A fitted model's guesses.

ML-DD-RSH-CAM predicts that nitrogen at the selenium position in Cu2InBSe4 in I-4 (remark: further charges may be stable) has an acceptor ionization energy (0/-) of 0.53 eV.
ML-DFT (r2SCAN) predicts that an InZn gate electrode on a-ZrO2 (remark: a learned potential made the glass; this method failed a lab check) has a Φm,eff of 3.94 eV.
ML-hybrid DFT (HSE06) gives BaInTiNbO6 in R3m (remark: without LO-TO splitting) a highest Γ-point phonon frequency of 851 cm^-1.
ML-DFT (r2SCAN) gives W3Pt5Au4 in Pm a Drude plasma frequency of 4.15 eV.
an ML model of a dielectric-dependent hybrid with spin–orbit coupling gives Y0.5Bi0.5LuO3/BaHf0.75Sn0.25O3 on BaSn0.5Ti0.5O3(001) (remark: this method failed a lab check) a conduction-band edge of the second layer above that of the first layer of 0.41 eV.
an ML model of a dielectric-dependent hybrid with spin–orbit coupling predicts that the LaScO3–KTaO3 heterointerface, (001) orientation, at the in-plane lattice constant of BiScO3 (remark: this method failed a lab check) has a conduction-band edge of the second layer above that of the first layer of -2.50 eV.
ML-r2SCAN+rVV10 with HSE06 band edges predicts that calcium at the phosphorus position in CuP2O6 (copper metaphosphate) in C2/c (remark: further charges may be stable) has a (+/0) level relative to the valence band maximum of 0.95 eV.
ML-DFT (r2SCAN) predicts that MnCaCr2S6 in R3 has a Drude plasma frequency of 0.44 eV.
ML-r2SCAN+rVV10 with HSE06 band edges gives R-3m CdCN2(01-12) on Pnma Ca3SiO(001) a valence-band edge of the film above that of the substrate of -2.51 eV.
ML-r2SCAN with HSE06's shift predicts that amorphous La38Pb28Hf26Si8 oxide (remark: a learned potential made the glass; this method failed a lab check) has an estimated Tauc bandgap Eg of 3.40 eV.
ML-r2SCAN+rVV10 gives the SrMoO4(101)/CdTe(110) interface (remark: this method failed a lab check) a work per unit area to separate the interface into two free surfaces of 0.36 J/m^2.
ML-r2SCAN+rVV10 predicts that amorphous NbLaTaOx (Nb:La:Ta = 42:40:18) (remark: a learned potential made the glass) has a formation energy per atom of -3.30 eV atom⁻¹.
ML-r2SCAN+rVV10 with HSE06 band edges gives monolayer WS2 on TiS2 (remark: this method failed a lab check) an n-type SBH of 1.90 eV.
ML-DFT (PBEsol) gives La2Nb3O9 in Imma an estimated band gap of 0.00 eV.
ML-r2SCAN with HSE06's shift predicts that amorphous LaAlNbOx (La:Al:Nb = 40:31:29) (remark: a learned potential made the glass; this method failed a lab check) has an estimated Tauc bandgap Eg of 4.74 eV.
ML-r2SCAN+rVV10 predicts that a (001)-oriented surface of ScNbPd in P4/nmm has a workfunction of 3.87 eV.